Estimated by a model fitted to DFT

* rutile TiO2 in P42/mnm, Fe on Ti's site next to Zr on Ti's site: ML-DFT-HSE06 binding energy for Fe_{Ti}⁰ + Zr_{Ti}⁰ -> (Fe_{Ti}–Zr_{Ti})⁰ (positive if bound) 0.03 eV
* diamond cubic elemental silicon, Si_{i}–N_{Si} complex: ML-estimated DFT-HSE06 binding energy for Fermi energy at mid-gap (positive if bound) 3.46 eV
* alpha-aluminum(III) oxide in R-3c, No. 167, Y_{Al}–Al_{O} complex: ML-estimated DFT-HSE06 binding energy for Al_{O}⁺³ + Y_{Al}⁰ -> (Al_{O}–Y_{Al})⁺³ (positive if bound) 1.05 eV
* monoclinic HfO2 in P21/c, P on O's site next to interstitial H: ML-estimated DFT-HSE06 binding energy for P_{O}⁺¹ + H_{i}⁺¹ -> (P_{O}–H_{i})⁺² (positive if bound) 0.74 eV
* monoclinic HfZrO4 (hafnium zirconate) in Pc, No. 7, Si_{Hf}–Sc_{Zr} complex, long-range-ordered alloy: estimated DFT-HSE06 binding energy for neutral pair from neutral constituents (positive if bound) 0.62 eV
* wurtzite gallium mononitride in P63mc, No. 186, V_{N}–S_{N} complex: ML-estimated DFT-HSE06 binding energy for Fermi energy at the conduction band edge (positive if bound) 1.03 eV
* rock-salt magnesium monoxide, Zr_{Mg}–Sc_{Mg} complex: ML-DFT-HSE06 binding energy for Sc_{Mg}⁰ + Zr_{Mg}⁰ + e⁻ -> (Sc_{Mg}–Zr_{Mg})⁻¹ (positive if bound) 0.71 eV
* wurtzite aluminium nitride, Na_{i}–Li_{Al} complex: surrogate DFT-HSE06 binding energy for Li_{Al}⁻² + Na_{i}⁺¹ -> (Li_{Al}–Na_{i})⁻¹ (positive if bound) 1.94 eV
* hafnon (hafnium(IV) silicate), Zr_{Si}–K_{Si} complex: ML-predicted DFT-HSE06 binding energy for K_{Si}⁻³ + Zr_{Si}⁰ -> (K_{Si}–Zr_{Si})⁻³ (positive if bound) 0.21 eV
* monoclinic zirconium(IV) oxide in P21/c, No. 14, Ni_{i}–I_{O} complex: ML-DFT-HSE06 binding energy for I_{O}⁺² + Ni_{i}⁺³ -> (I_{O}–Ni_{i})⁺⁵ (positive if bound) -0.58 eV
* α-quartz germanium(IV) oxide in P3121, No. 152, Ca_{Ge}–Ca_{Ge} complex: ML-estimated DFT-HSE06 binding energy for neutral pair from neutral constituents (positive if bound) 3.1 eV
* tetragonal ZrSiO4 (zirconium(IV) silicate) in I41/amd, No. 141, V_{Si}–Ba_{Si} complex: surrogate DFT-HSE06 binding energy for neutral pair from neutral constituents (positive if bound) 3.07 eV
* ZB indium monophosphide, Mg_{In}–Hf_{In} complex: ML-predicted DFT-HSE06 binding energy for Fermi energy at the valence band edge (positive if bound) 0.29 eV
* 4H-SiC in P63mc, F on C's site next to interstitial Be: surrogate DFT-HSE06 binding energy for F_{C}⁺¹ + Be_{i}⁰ -> (F_{C}–Be_{i})⁺¹ (positive if bound) 1.68 eV
* monoclinic gallium sesquioxide, Fe_{Ga}–Fe_{Ga} complex: surrogate DFT-HSE06 binding energy for Fermi level at the host's own trapped hole's level (positive if bound) -0.28 eV
* β-trisilicon tetranitride, Zr_{Si}–Sb_{Si} complex: ML-estimated DFT-HSE06 binding energy for Fermi energy at mid-gap (positive if bound) 0.06 eV